{"formula": "LaRuSi", "sg": "P4/nmm", "case": "Ru/Si site exchange, charge: 0", "xc": "ML-DFT-r2SCAN", "energy cost of swapping two nearby atoms [eV]": 3.6}
{"formula": "KSc12Te15", "sg": "P-62m", "case": "(0001) face", "xc": "ML-r2SCAN+rVV10", "surface formation energy [J/m2]": 0.3}
{"formula": "2L-FeS(SH)", "xc": "ML-r2SCAN+rVV10", "remark": "this method failed a lab check", "ideal work of separation [J/m2]": 0.49}
{"formula": "glassy Zn0.67Ga0.28Ge0.05O1.19", "xc": "ML-r2SCAN+rVV10", "remark": "a learned potential made the glass", "formation energy per atom (E_form) [eV atom⁻¹]": -1.7}